Within ML-r2SCAN+rVV10 with HSE06 band edges, antiperovskite K3AuO(110) covered by rhombohedral Al2O3(0001) is found to have a valence band offset ΔEv (positive if lower in the substrate) of -2.19 eV. I-4 ZnGa2S4(100) on I-42m Cu2CdSnTe4(101) was studied in ML-r2SCAN+rVV10 with HSE06 band edges, where its valence band offset ΔEv (positive if lower in the substrate) equals -1.80 eV. Within ML-r2SCAN+rVV10 with HSE06 band edges, orthorhombic CaH2(011) covered by scheelite-type SrZnF4(001) is found to have a valence band offset ΔEv (positive if lower in the substrate) of -4.14 eV. cubic SrTiO3(110) covered by cubic BaF2(110) was studied in ML-r2SCAN+rVV10 with HSE06 band edges, where its valence band offset ΔEv (positive if lower in the substrate) equals -3.02 eV. Within ML-r2SCAN+rVV10 with HSE06 band edges, cubic SrF2(111) covered by rhombohedral RbHoO2(0001), fit 2 (remark: 4f levels left out) is found to have a valence band offset ΔEv (positive if lower in the substrate) of 6.82 eV. orthorhombic CaCl2(010) covered by hexagonal GaS(0001) was studied in ML-r2SCAN+rVV10 with HSE06 band edges, where its valence band offset ΔEv (positive if lower in the substrate) equals 2.55 eV. Within ML-r2SCAN+rVV10 with HSE06 band edges, β-TeO3(10-11) covered by hexagonal BeO(11-20) is found to have a valence band offset ΔEv (positive if lower in the substrate) of 0.49 eV. tetragonal SmSF(001) covered by rhombohedral Al4C3(0001) was studied in ML-r2SCAN+rVV10 with HSE06 band edges (remark: 4f levels left out), where its valence band offset ΔEv (positive if lower in the substrate) equals 1.93 eV.